Task: estimate the ML-r2SCAN result for the V_Ba⁰ defect in barium manganese trioxide (P6̄m2, No. 187) (Ba-rich).
Answer: ΔE_f 9.76 eV